# Predictions of a model fitted to DFT for known or invented materials (not calculations)

[an ML model of the study of a defect (r²SCAN+rVV10, against HSE06's band edges)] GeAs2 (Pbam), hydrogen in an interstitial position (remark: further charges may be stable): mid-gap defect formation energy in the most favourable chemical-potential limit = 1.5 eV
[ML-r²SCAN with HSE06 band edges] Sr3SiO (Pnma), oxygen interstitial, at the defect's most favorable μ limit (remark: further charges may be stable): defect formation energy with EF halfway between the VBM and CBM = 1.4 eV
[an ML model of the study of a defect (r²SCAN+rVV10, against HSE06's band edges)] ordered Cd0.5Zn0.5Te (R3m), hydrogen in an interstitial position (remark: further charges may be stable): mid-gap defect formation energy in the most favourable chemical-potential limit = 2.0 eV
[an ML model of the study of a defect (r²SCAN, against HSE06's band edges, with one trapped carrier's self-interaction removed)] Zn2TiO4 (Pnma), sodium in an interstitial position (remark: further charges may be stable): mid-gap defect formation energy in the most favourable chemical-potential limit = -0.3 eV
[an ML model of the study of a defect (r²SCAN+rVV10, against HSE06's band edges, with one trapped carrier's self-interaction removed)] CaInSe2Cl (P3m1), substitutional sodium impurity at the calcium site (remark: further charges may be stable): mid-gap defect formation energy in the most favourable chemical-potential limit = 0.7 eV
[ML-r²SCAN+rVV10 with HSE06 band edges] Fr4Be13GaCu3Te18 (P21), Ga on Cu's site, in the growth that favours it most (remark: further charges may be stable): defect formation energy with EF halfway between the VBM and CBM = 1.5 eV
[an ML model of the study of a defect (r²SCAN+rVV10, against HSE06's band edges)] Ag2ZnSiSe3Te (Cm), N on Si's site (remark: further charges may be stable): mid-gap defect formation energy in the most favourable chemical-potential limit = 3.6 eV
[ML-r²SCAN+rVV10 with HSE06 band edges] InGaS3 (Cmc21), substitutional sodium impurity at the indium site, at the defect's most favorable μ limit (remark: further charges may be stable): defect formation energy with EF halfway between the VBM and CBM = 1.6 eV
[ML-r²SCAN with HSE06 band edges] Mg2GeP4 (Pnma), B on P's site, in the growth that favours it most (remark: further charges may be stable): defect formation energy with EF halfway between the VBM and CBM = 2.7 eV
[ML-r²SCAN+rVV10 with HSE06 band edges] MgCd2Te3 (Cc), substitutional fluorine impurity at the tellurium site, at the defect's most favorable μ limit (remark: further charges may be stable): defect formation energy with EF halfway between the VBM and CBM = 1.8 eV
[ML-r²SCAN with HSE06 band edges] BaGe2Si2O7 (P21/c), vacancy on the germanium sublattice, at the defect's most favorable μ limit (remark: further charges may be stable): defect formation energy with EF halfway between the VBM and CBM = 2.5 eV
[ML-r²SCAN with HSE06 band edges] CsNaLaNbO5 (P4/nmm), substitutional fluorine impurity at the oxygen site, at the defect's most favorable μ limit (remark: further charges may be stable): defect formation energy with EF halfway between the VBM and CBM = -0.7 eV
[ML-r²SCAN with HSE06 band edges] MgZn2S3 (Imm2), substitutional chlorine impurity at the sulfur site, at the defect's most favorable μ limit (remark: further charges may be stable): defect formation energy with EF halfway between the VBM and CBM = 0.2 eV
[an ML model of the study of a defect (r²SCAN, against HSE06's band edges)] Ru2SeS3 (P21), Bi on Ru's site (remark: further charges may be stable): mid-gap defect formation energy in the most favourable chemical-potential limit = 2.6 eV
[ML-r²SCAN+rVV10 with HSE06 band edges] cubic AlSb, substitutional ruthenium impurity at the aluminum site, at the defect's most favorable μ limit (remark: further charges may be stable): defect formation energy with EF halfway between the VBM and CBM = 2.7 eV
[ML-r²SCAN with HSE06 band edges] Ag2ZnSiS4 (Pmn21), P on S's site, in the growth that favours it most (remark: further charges may be stable): defect formation energy with EF halfway between the VBM and CBM = 0.9 eV
[ML-r²SCAN with HSE06 band edges] Ho2Si2O7 (C2/m), F on O's site, in the growth that favours it most (remark: further charges may be stable): defect formation energy with EF halfway between the VBM and CBM = 0.1 eV
[ML-r²SCAN+rVV10 with HSE06 band edges] Mg3Al14Ag14Se9S22 (C2), Ag vacancy, in the growth that favours it most (remark: further charges may be stable): defect formation energy with EF halfway between the VBM and CBM = 0.0 eV
[ML-r²SCAN with HSE06 band edges] ZnSe (P63mc), Cl on Se's site, in the growth that favours it most (remark: further charges may be stable): defect formation energy with EF halfway between the VBM and CBM = 0.2 eV
[an ML model of the study of a defect (r²SCAN, against HSE06's band edges)] pyrite-type SiN2, substitutional antimony impurity at the silicon site (remark: further charges may be stable): mid-gap defect formation energy in the most favourable chemical-potential limit = 4.5 eV
[ML-r²SCAN+rVV10 with HSE06 band edges] AgZnLaTe3 (Cm), substitutional lithium impurity at the zinc site, at the defect's most favorable μ limit (remark: further charges may be stable): defect formation energy with EF halfway between the VBM and CBM = -0.1 eV
[ML-r²SCAN with HSE06 band edges] CaNiO2 (Pmmn), O vacancy, in the growth that favours it most (remark: further charges may be stable): defect formation energy with EF halfway between the VBM and CBM = 2.0 eV
[an ML model of the study of a defect (r²SCAN+rVV10, against HSE06's band edges)] Sn2TeI2 (R-3m), interstitial Ti (remark: further charges may be stable): mid-gap defect formation energy in the most favourable chemical-potential limit = 1.5 eV
[ML-r²SCAN with HSE06 band edges] Gd2US5 (Pnma), gadolinium interstitial, at the defect's most favorable μ limit (remark: further charges may be stable): defect formation energy with EF halfway between the VBM and CBM = 2.8 eV